Estimates, from a fitted model

For each compound: ML-estimated bulk modulus [gigapascals]; ML-estimated modulus of rigidity [gigapascals]
Ba0.92Ni4Sb10.2Sn1.8: 77 42
CoBi: 107 54
MoB12: 236 210
H0.1Cl0.9: 6.3 3.7
Ni0.2Li6.3Sn2: 29.7 22
Ru5Ge4: 195 78
Fe2.2Ge0.8O4: 161 57
Mo3Sb5.26Te1.74: 110 64